Surrogate-model predictions

4H-carborundum, interstitial F paired with interstitial N
functional: ML-HSE06
complex binding energy for E_F at the VBM (positive means attraction): 1.58 eV